According to ML-HSE06 + SOC, the indium arsenide/In₀.₂₅Al₀.₃₇₅Ga₀.₃₇₅Sb heterojunction, pseudomorphic on GaSb(001) (remark: this method failed a lab check) has a band offset CBM(In₀.₂₅Al₀.₃₇₅Ga₀.₃₇₅Sb) − CBM(InAs) of 1.21 eV. At the ML-r2SCAN+rVV10 level, Fm-3m Pt(100) on P4/nmm SrTiN2(001) (remark: this method failed a lab check) shows a work of separation W_sep of 2.04 J/m². At the ML-r2SCAN meta-GGA level, a (101̄0)-oriented Ca₂₆ThC₂₇Au₉ surface (P3m1, no. 156) shows a surface energy γ of 0.81 J/m². According to ML-r2SCAN meta-GGA, the (01-11) surface of Cs3Ca2PbF9 (P-3m1) (from the bulk band edges) has an ionisation energy of 5.64 eV. According to ML-r2SCAN+rVV10 with HSE06 band edges, the rhodium (111)–ML gallium(II) sulfide interface (remark: this method failed a lab check) has a Schottky barrier to the conduction band of 1.00 eV. According to ML-r2SCAN+rVV10 with HSE06 band edges, the iron (110)–ML gallium telluride interface (remark: this method failed a lab check) has a Schottky barrier to the conduction band of 0.63 eV. According to ML-DD-r2SCANH with spin-orbit coupling, YAsS₃ (Pnma, no. 62) has an estimated E_g of 1.64 eV. At the ML-r2SCAN+rVV10 level, Mg₆ZrTi₂Sb₂N₆ (Pm, no. 6) shows a bulk modulus B of 101 GPa.